All values below are estimates from a machine-learned model of what the named method would give, not calculations or measurements. Some random noise has been added.

In the ML-estimated r2SCAN meta-GGA description of Pd at an interstitial site at the Mo8P5 (relaxed from COD 1527600)/Si(111) interface (remark: an idealized interface), the segregation energy is -1.4 eV.
Next is the Li_i defect added to the vacancy-dopant cluster Al3V in diamond-cubic germanium, where ML-estimated HSE06 hybrid DFT puts the incremental binding energy (separate cluster and interstitial minus the combined complex, all neutral) at 0.8 eV.
For Bi(0001) in contact with PtSi(111) across an interface containing 3.8 S atoms per square nanometre (remark: not checked against measurements), the ML-estimated r2SCAN meta-GGA work of separation after relaxation is 0.34 J m⁻².
For Cr in an interstitial position complexed with Na in an interstitial position (Cr_i–Na_i) in wurtzite ZnO (P6_3mc), we find the ML-estimated HSE06 hybrid DFT pairing energy for neutral defects (positive = bound) to be 0.77 eV.
In ML-estimated r²SCAN+rVV10, the relaxed work of separation (impurity left on the energetically preferred surface) associated with V(110) on NiSi2(110) with 12.2 atoms of F per square nanometre where the two meet (remark: this method has passed no lab check, and failed one on pairs that react) is 0.31 J m⁻².
Turning to Rh(001) in contact with MoN(10-11) across an interface containing S at a coverage of 0.42 ML (remark: not checked against measurements), the ML-estimated r2SCAN meta-GGA impurity-modified work of separation amounts to about 1.4 J m⁻².
In the ML-estimated HSE06 hybrid DFT description of Se on C's site next to interstitial Hf in 4H-SiC (P63mc), the binding energy (positive if they attract) (between neutral defects) is -0.1 eV.
If ML-estimated r²SCAN+rVV10 is used for Os(0001) on CaF2(111) with 7.9 B atoms per square nanometre trapped beneath the film (remark: this method failed a lab check: a work of adhesion's change between two substrates), the resulting relaxed film-substrate work of separation is 0.4 J m⁻².
[ML-estimated r2SCAN meta-GGA] The bulk-to-interface transfer energy (dopant energy at the best interface site minus that in the semiconductor) for one In atom in place of a host Si atom at an interface site in the ZrGe (FeB type)/Si(111) stack (remark: an idealized interface) is -1.3 eV.
Note on Al substituting for Si placed at the a-Zn0.7Zr0.3O1.3-on-Si(001) interface (remark: an idealized interface; a learned potential made the glass): bulk-to-interface transfer energy (dopant energy at the best interface site minus that in the semiconductor) with ML-estimated r2SCAN meta-GGA is about -0.9 eV.
With the ML-estimated r2SCAN meta-GGA functional, the relaxed work of separation (cost per unit area of detaching the film, with the impurity on the more favourable face) for Al(111) deposited over B at 5.2 atoms per nm² on B-terminated TaB2(0001) (remark: not checked against measurements) works out to 1.9 J m⁻².
The value we adopt for the ML-estimated HSE06 hybrid DFT interstitial binding energy (relative to the existing neutral cluster and a distant neutral interstitial, positive if bound) of one Au atom in an interstitial position bound to the vacancy-centred Bi4V cluster in diamond-cubic Ge (Fd-3m) is 1.1 eV.
For Au(001) bonded to HfGeO4(001) with 1 ML of S in between (remark: this method failed a lab check: a work of adhesion's change between two substrates), the relaxed work of adhesion expected from ML-estimated r²SCAN+rVV10 is 0.3 J m⁻².
For Mo(110) on tetragonal zirconia-type ZrO2(101) with 11.7 S atoms per square nanometre between them (remark: this method failed a lab check: a work of adhesion's change between two substrates), we find the ML-estimated r²SCAN+rVV10 relaxed work of separation (impurity left on the energetically preferred surface) to be 0.2 J m⁻².
